Estimates, from a fitted model

# ML-estimated melting point T_m [K]
EuMgSiSe4: 1304
TlGe2Br5: 483
BiAs3Br9Cl3: 397
K2MoBr6: 786
EuCdSiSe4: 1245
Ba3SiSb2Se8: 1190
K5LaPb4Cl16: 768
EuMn3: 1275
LuNi2HSO5: 1346
CrAg(SbSe3)2: 934
CsNa2Br3O9: 635
Ca2HgI2Cl4: 767
Nb0.2575Se2V0.7725 (P-6m2): 1366
K3YbPdSe2Cl12: 624
Ga3Si5: 752
Al16ZnCo6Cu: 1291
Er5Sc3O12 (Ia-3d, no. 230): 2477
Nd2Se5: 1491
BeP: 1587
Rh3Sb: 1686
Be13Ca: 1710
ZnRuI2Br3: 617
La2Te3O9: 1303
PCl5: 252